Estimates for ideal, clean interfaces

ML-predicted r²SCAN+rVV10 run on P63/mmc Pt2B(0001) on Pm-3m LuMg(100) finished: interfacial work of separation = 4.54 J m-2
ML-predicted r²SCAN+rVV10 run on I4/mmm ZrAl3(001)/Pm-3m VIr3(100) finished: interfacial work of separation = 6.52 J m-2
ML-predicted r²SCAN+rVV10 run on Pnnm CrB4(101)/Fd-3m HfW2(100) finished: interfacial work of separation = 5.55 J m-2
ML-predicted r²SCAN+rVV10 run on Fd-3m LiZn(111)/I41/amd Sn(101) finished: interfacial work of separation = 1.36 J m-2
ML-predicted r²SCAN+rVV10 run on P63/mmc Ru(0001)/Pm-3n Mo3Si(110) finished: interfacial work of separation = 5.14 J m-2
ML-predicted r²SCAN+rVV10 run on Pmmn Cu3Al(001)/P63/mmc Li3P(10-10) (remark: this method failed a lab check: work of separation) finished: interfacial work of separation = 1.33 J m-2
ML-predicted r²SCAN+rVV10 run on Pnma PtSi(100)/Pmmn RuB2(001) finished: interfacial work of separation = 3.63 J m-2
ML-predicted r²SCAN+rVV10 run on I4/mmm VNi3(112)/R-3m RbNdO2(10-14) (remark: this method failed a lab check: work of separation) finished: interfacial work of separation = 1.24 J m-2
ML-predicted r²SCAN+rVV10 run on Fd-3m Bi2Ru2O7(100)/C2/m NbSb2(20-1) finished: interfacial work of separation = 1.32 J m-2
ML-predicted r²SCAN+rVV10 run on P6/mmm YSi2(10-10)/Pm-3m BaSnO3(100) (remark: this method failed a lab check: work of separation) finished: interfacial work of separation = 1.52 J m-2
ML-predicted r²SCAN+rVV10 run on Imma BaAg2(011)/Pnma Nb2C(201) finished: interfacial work of separation = 1.91 J m-2
ML-predicted r²SCAN+rVV10 run on Pm-3m HfRu(100)/Pm-3m ScAl3(100) finished: interfacial work of separation = 4.71 J m-2
ML-predicted r²SCAN+rVV10 run on Pnma SrSnO3(101)/P4/nmm ThOS(001) finished: interfacial work of separation = 1 J m-2
ML-predicted r²SCAN+rVV10 run on R-3m Sb(0001)/Fm-3m HfB12(100) finished: interfacial work of separation = 1.02 J m-2
ML-predicted r²SCAN+rVV10 run on I4/mmm TiAl3(001)/Fm-3m Co2MnGa(100) finished: interfacial work of separation = 5.37 J m-2
ML-predicted r²SCAN+rVV10 run on P-3m1 NiTe2(0001)/P-3m1 Er2O2Se(0001) (remark: this method failed a lab check: work of separation) finished: interfacial work of separation = 0.53 J m-2
ML-predicted r²SCAN+rVV10 run on Pnnm CrB4(100)/P-3m1 CaMg2Sb2(0001) (remark: this method failed a lab check: work of separation) finished: interfacial work of separation = 2.48 J m-2
ML-predicted r²SCAN+rVV10 run on Imm2 Cu2GeTe3(121)/P63/mmc Nb2GaC(0001) finished: interfacial work of separation = 3.08 J m-2
ML-predicted r²SCAN+rVV10 run on P42/n Ag4SiO4(111)/R3m GeTe(11-20) finished: interfacial work of separation = 0.86 J m-2
ML-predicted r²SCAN+rVV10 run on P42/mnm RuO2(100)/I-42d AgGaTe2(103) (remark: this method failed a lab check: work of separation) finished: interfacial work of separation = 1.06 J m-2
ML-predicted r²SCAN+rVV10 run on Fd-3m LaRu2(110)/I4/m Hf5Te4(110) finished: interfacial work of separation = 2.62 J m-2
ML-predicted r²SCAN+rVV10 run on P63/mmc PdTe(10-11)/P21 Te2O5(10-1) (remark: this method failed a lab check: work of separation) finished: interfacial work of separation = 0.55 J m-2
ML-predicted r²SCAN+rVV10 run on Na(110) on YSi(010) (CrB structure) (remark: this method has passed no lab check, and failed one on pairs that react) finished: interfacial work of separation = 0.68 J m-2
ML-predicted r²SCAN+rVV10 run on P63/mmc Tc(10-10)/R-3m RbNdSe2(0001) (remark: this method failed a lab check: work of separation) finished: interfacial work of separation = 0.5 J m-2